Learned estimates of DFT results for known or invented materials (not calculations)

Q: What does ML-r2SCAN give for LaSc2Zn4Al (space group R-3m)?
A: The figure of merit ρ_0λ is 22.8 ×10⁻¹⁶ Ω m².

Q: What does ML-r2SCAN give for ScNiAl3 (space group P2_1/m)?
A: The 33 component of the elastic stiffness tensor in Voigt notation is 171 GPa.

Q: What does ML-r2SCAN give for TaTcSi (space group P-62m)?
A: The mean acoustic wave velocity is 3.63 km/s.

Q: What does ML-r2SCAN give for Ba8LaScN12 (space group Fm-3m)?
A: The ε_2 at 5 eV excluding the intraband (Drude) term is 3.06.

Q: What does ML-r2SCAN give for YPt2Cu (space group P4/mmm)?
A: The ε_2 at 2 eV excluding the intraband (Drude) term is 29.7.

Q: What does ML-r2SCAN give for Ta3Rh2Cu (space group C2/m)?
A: The atomisation energy per atom is 6.77 eV per atom.

Task: estimate the ML-r2SCAN result for MgPd14Sb (space group P4/mmm).
Answer: ρ_0λ along the best axis 11.4 ×10⁻¹⁶ Ω m²

Task: estimate the ML-r2SCAN+rVV10 result for La4GaSe2S (space group P2/m).
Answer: ħω_p,min 2.71 eV

Task: estimate the ML-r2SCAN+rVV10 result for the (0 1 0) face of Pd(MoO4)2 (space group C2/m).
Answer: estimated surface band gap 1.12 eV

Q: What does ML-r2SCAN give for Sc2Cu4AlSi3 (space group P-4m2)?
A: The 700–1350 nm absorption cross section per volume of a sphere in water in the small-particle limit is 6.76 μm²/μm³.

Task: estimate the ML-r2SCAN result for Ba6Si6Ge3N2O21 (space group P-1) (T = 300 K).
Answer: percentage of κ_lat carried by phonon coherences 21.8

Task: estimate the ML-r2SCAN+rVV10 shifted to the HSE06 gap result for Rb3VS4 (space group Pnma).
Answer: 589 nm absorption coefficient due to k-conserving transitions 0.0 per μm

Task: estimate the ML-r2SCAN with HSE06 band edges result for CuGa2 on In2AsP(001) (remark: this method failed a lab check).
Answer: barrier height Φ_Bp 0.75 eV

Task: estimate the ML-HSE06 result for BiMnF5 (space group Cm).
Answer: estimated lowest direct bandgap 4.76 eV

Q: What does ML-HSE06 give for YBaPO (space group R-3m)?
A: The optical index n is 2.46.

Task: estimate the ML-r2SCAN result for Mg6In2Ga6Te5Se11 (space group P-1).
Answer: Θ_D 203 K

Q: What does ML-r2SCAN give for MgCo4Al3 (space group R-3m)?
A: The atomisation energy per atom is 4.28 eV per atom.

Task: estimate the ML-r2SCAN+rVV10 result for C14H6I2O2 (space group C2/c).
Answer: V/N 12.7 A^3/atom

Q: What does ML-r2SCAN give for V5OsBi2 (space group P-4m2)?
A: The longitudinal speed of sound is 4.64 km/s.

Task: estimate the ML-r2SCAN result for TaNiAu2 (space group P4mm).
Answer: Poisson's ratio 0.379

Q: What does ML-r2SCAN+rVV10 and r2SCAN give for Sr2GeSe2S2 (space group Ama2)?
A: The largest longitudinal open-circuit electric field per unit uniaxial stress is 124 mV m/N.

Task: estimate the ML-r2SCAN result for KSnO(PO4) (space group P63mc).
Answer: net spin moment 0.000 Bohr magnetons per atom

Q: What does ML-r2SCAN give for Ba3Ca2Co2AsN9 (space group Immm)?
A: The 44 component of the elastic stiffness tensor in Voigt notation is 27.2 GPa.

Task: estimate the ML-r2SCAN result for CaGa2GeN4 (space group I-42m).
Answer: estimated lowest direct bandgap 2.29 eV